Estimates, from a fitted model

For each compound: ML-estimated static permittivity; ML-estimated thermal conductivity [W/(m K)]; ML-estimated melting point [K]
monoclinic BeAlZrO4(OH) (P21/c, No. 14), 11 4.49 1693
V6Mg3Hf3Sn2S28, 18 1.61 1258
TmYO3, 17 4.09 2523
Eu(NO2)3, 7.0 1.86 628
Ba1.92Nd0.04Fe0.008Ce0.032MgGe2O7, 9 2.02 1726
MoH4I2O4 (P21/c), 6.5 1.72 492
tetragonal PbTi0.88Hf0.12O3 (P4mm, No. 99), 140 2.03 1388
Bi0.33La0.67VO4, 21 1.73 1533
Ba1.92Nd0.028Dy0.012Ce0.04MgGe2O7, 9 2.01 1775
Ge0.75Se2Si0.25, 9 1.60 927
cubic CoMnO2 (Fm-3m, No. 225), 17 6.7 1853
FeBi2O4, 20 1.93 1196
Ca2Ru3O8, 13 4.77 1633
Sr2LaSbO6, 18 2.07 2318
Sr4GdB3O10, 11 1.53 1780
Ba2MgAl2O6, 13 2.28 1894